Approximate values: calculated results with some random noise added.

Using approximate DFT-HSE06, we find that the complex binding energy for neutral defects (positive = bound) for the Al_Si–V_Si complex in 3C-SiC (remark: Al_Si–v_Si(0) can rearrange into a lower defect; Al_Si–v_Si can rearrange into a lower defect; Al_Si(0) may not be converged; v_Si can rearrange into a lower defect) is about 0.3 eV.
Our approximate DFT-HSE06 estimate of the complex binding energy for neutral defects (positive = bound) for the N_O–V_Cu complex in Cu2O (Pn-3m) (remark: the host may rearrange around v_Cu(0)) is about -0.03 eV.
In approximate DFT-HSE06, the complex binding energy for neutral defects (positive = bound) associated with Al on Zn's site next to interstitial O in InGaZnO4 (P2/m, an ordered alloy) is 1.40 eV.
Note that the approximate DFT-HSE06 complex binding energy for neutral defects (positive = bound) for Hf on Zr's site next to Ta on Zr's site in monoclinic ZrO2 (P21/c) is 0.22 eV.
Here the complex binding energy for neutral defects (positive = bound) for the Al_Si–C_Si complex in alpha-quartz SiO2 is given by approximate DFT-HSE06 as about 1.23 eV.
Question: For the B_Al–Zr_Al complex in AlN, what is the complex binding energy for neutral defects (positive = bound) in approximate DFT-HSE06? Answer: about 0.30 eV.
Result for the Be_Ga–F_i complex in GaN (remark: Be_Ga–F_i can rearrange into a lower defect; F_i can rearrange into a lower defect), approximate DFT-HSE06 level, complex binding energy for neutral defects (positive = bound): 1.9 eV.
For As on Ge's site next to interstitial O in diamond-cubic Ge (Fd-3m), the complex binding energy for neutral defects (positive = bound) expected from approximate DFT-HSE06 is 0.18 eV.
If you need the complex binding energy for neutral defects (positive = bound) for Te on As's site next to a vacancy of As in zinc-blende AlAs (F-43m) (remark: Te_As–v_As can rearrange into a lower defect), approximate DFT-HSE06 gives 2.0 eV.
Approximate DFT-HSE06 puts the complex binding energy for neutral defects (positive = bound) for the C_O–La_Al complex in alpha-Al2O3 at 0.83 eV.
The approximate DFT-HSE06 functional places the complex binding energy for neutral defects (positive = bound) for the Zr_In–H_i complex in bixbyite In2O3 (Ia-3) at about 0.04 eV.
For the complex binding energy for neutral defects (positive = bound) for the B_Mg–Na_Mg complex in MgO, the approximate DFT-HSE06 value is about 5.8 eV.
The short answer is that the approximate DFT-HSE06 complex binding energy for neutral defects (positive = bound) for the S_As–S_As complex in CuAu-I ordered InGaAs2 (P-4m2, ordered alloy phase) is about -0.6 eV.
What does approximate DFT-HSE06 give for the complex binding energy for neutral defects (positive = bound) of C on P's site next to a vacancy of P in zinc-blende InP (F-43m)? 2.0 eV.
With the approximate DFT-HSE06 functional, the complex binding energy for neutral defects (positive = bound) for the B_C–H_i complex in 4H-SiC works out to about 3.5 eV.
We report the approximate DFT-HSE06 complex binding energy for neutral defects (positive = bound) for Ga on As's site next to Sn on Ga's site in zinc-blende GaAs (F-43m) (remark: Ga_As–Sn_Ga(0) can rearrange into a lower defect) as 1.76 eV.
